{"formula": "monoclinic RbZn(HSeO3)2I", "sg": "P2/c", "xc": "ML-r²SCAN", "remark": "without LO-TO splitting", "maximum zone-center phonon frequency (no LO-TO splitting) [cm-1]": 3282}
{"formula": "Hf18CrNi4P7", "sg": "P-4m2", "case": "Cr migration by the vacancy mechanism, path: the easiest", "xc": "ML-r²SCAN on a learned potential's paths", "migration barrier [eV]": 2.48}
{"formula": "Cs4Mn5PdCl12F8", "sg": "P21/c", "xc": "ML-r²SCAN+U and HSE06", "ε(0)": 7.6}
{"formula": "cubic Ti6AuIn(100) slab", "sg": "Pm-3", "xc": "ML-GGA-PBEsol", "surface energy per unit area [J/m^2]": 2.10}
{"formula": "Sr3V9Si2", "sg": "Immm", "xc": "ML-r²SCAN", "ωp [eV]": 1.78}
{"formula": "trigonal KO6P6Al2Bi2", "sg": "P31m", "xc": "ML-r²SCAN", "K0 [GPa]": 35.8}
{"formula": "orthorhombic K2PdBr3F", "sg": "Amm2", "xc": "ML-r²SCAN+rVV10", "me* [m_0]": 0.82}
{"formula": "GaSb/CdSe on Al0.0625Ga0.9375P(001)", "xc": "ML-HSE06 with spin–orbit coupling", "remark": "this method failed a lab check", "conduction-band offset (CdSe minus GaSb) [eV]": -0.58}
{"formula": "AgMg(110) on SnO2(110) (rutile structure)", "xc": "ML-r²SCAN+rVV10", "remark": "this method failed a lab check", "work of separation [J/m^2]": 1.92}
{"formula": "monoclinic Na2PO4", "sg": "P2_1/c", "xc": "ML-r²SCAN", "me* [m_0]": 8.2}
{"formula": "monoclinic CsRb2Na3F6", "sg": "C2/m", "xc": "ML-r²SCAN", "me* [m_0]": 0.51}
{"formula": "trigonal RhNiZn", "sg": "P3m1", "xc": "ML-r²SCAN", "ΔEf [eV per atom]": -0.20}
{"formula": "Fe(110) on Ti-ended Ti2GaC(0001) (211 MAX structure)", "xc": "ML-r²SCAN+rVV10", "remark": "this method failed a lab check", "work of separation [J/m^2]": 4.90}
{"formula": "amorphous SiO2/HfO2 with an oxide layer of 75% Po and 25% Be", "xc": "ML-r²SCAN", "remark": "a learned potential made the glass; this method failed a lab check; the HfO2 is largely crystalline", "Vt shift [V]": -0.777}
{"formula": "hexagonal BABF", "sg": "P-62c", "case": "magnesium replacing aluminum (Mg_Al), at the allowed chemical potentials that minimize its formation energy", "xc": "ML-r²SCAN with HSE06 band edges", "remark": "further charges may be stable", "defect formation energy with EF halfway between the VBM and CBM [eV]": -0.26}
{"formula": "trigonal CsLiIrF6", "sg": "P312", "case": "fluorine-site vacancy (V_F)", "xc": "ML-HSE", "remark": "further charges may be stable", "ε(-/0) − Ev [eV]": 2.90}
{"formula": "Y4MnGa12", "sg": "Im-3m", "case": "(100) surface", "xc": "ML-r²SCAN", "WF [eV]": 3.90}
{"formula": "NaBaAlH6", "sg": "Pnma", "xc": "ML-r²SCAN", "me* [m_0]": 0.59}
{"formula": "CoTiSe", "sg": "R3m", "case": "(10-11) surface", "xc": "ML-r²SCAN", "surface energy per unit area [J/m^2]": 0.91}
{"formula": "K(110) on Li2O(110) (antifluorite structure)", "xc": "ML-r²SCAN+rVV10 with HSE06 band edges", "n-type barrier height [eV]": 2.58}
{"formula": "rhombohedral NiAl3Ge3(11-20) slab", "sg": "R3m", "xc": "ML-r²SCAN", "surface energy per unit area [J/m^2]": 1.00}
{"formula": "Fe10Sn3Ge6Te20", "sg": "P2", "case": "at 300 K", "xc": "ML-r²SCAN+rVV10", "κL (isotopically pure) [W/(m·K)]": 1.30}
{"formula": "triclinic Gd5Sc11O24", "sg": "P1", "xc": "ML-r²SCAN and HSE06", "optical dielectric constant": 3.95}
{"formula": "FrPaF6", "sg": "R-3", "case": "at 300 K", "xc": "ML-r²SCAN", "κL (isotopically pure) [W/(m·K)]": 0.67}
{"formula": "non-crystalline P83H17 (mass density 2.277 g cm⁻³)", "xc": "ML-r²SCAN+rVV10", "remark": "a learned potential made the glass", "elastic modulus (E) [GPa]": 67}
{"formula": "ZrCuGeAs", "sg": "P4/nmm", "case": "(111) surface", "xc": "ML-r²SCAN", "WF [eV]": 4.30}
{"formula": "cubic TiNb9Bi6", "sg": "Pm-3m", "xc": "ML-r²SCAN", "predicted bandgap [eV]": 0.00}
{"formula": "BeAl2Ta2O9", "sg": "R-3c", "case": "(0001) surface", "xc": "ML-r²SCAN", "IP [eV]": 7.36}
{"formula": "trigonal ZrW6Ir5", "sg": "P3m1", "xc": "ML-GGA-PBEsol", "ρ(300 K) [μΩ·cm]": 27.7}
{"formula": "KLuS2(10-14) (R-3m)/SnO2(100) (P4_2/mnm) heterostructure", "xc": "ML-r²SCAN+rVV10 with HSE06 band edges", "valence-band offset (KLuS2 minus SnO2) [eV]": 2.62}
{"formula": "Ir(111) on Si2N2O(010) (sinoite structure)", "xc": "ML-r²SCAN+rVV10 with HSE06 band edges", "n-type barrier height [eV]": 4.55}
{"formula": "cubic polonium dioxide", "sg": "Fm-3m", "case": "hydrogen interstitial defect (H_i)", "xc": "ML-r²SCAN with HSE06 band edges", "remark": "further charges may be stable", "ε(0/+) − Ev [eV]": 2.54}